Surrogate-model predictions

YGe(001) on top of MgI₂(0001); ML-predicted r2SCAN+rVV10 (remark: this method failed a lab check: work of separation); work per unit area to separate the interface into two free surfaces 0.32 J/m^2